However they are worded, all statements below give machine-learned estimates of the named method's results, not calculations or measurements. Some random noise has been added.

For the bulk-to-interface segregation energy for bismuth on a host lattice site placed at the a-Y0.8Al0.2O1.5-on-Si(001) interface (remark: an idealized interface; a learned potential made the glass), the estimated r2SCAN value is about -0.4 eV.
Based on estimated r2SCAN, the segregation energy (final minus initial energy as the dopant leaves the semiconductor interior for the best interface site) for an extra boron atom between lattice sites at the junction of RhGa and Si(001) (remark: an idealized interface) is estimated at about -3.2 eV.
The estimated r2SCAN prediction for the segregation energy of palladium at an interstitial site sitting between the PdIn film and the Ge(001) surface (remark: an idealized interface) is -1.99 eV.
Property: best-site segregation energy; system: manganese at an interstitial site in the interfacial region of Re/Si(111) (remark: an idealized interface); estimated r2SCAN value: -3.1 eV.
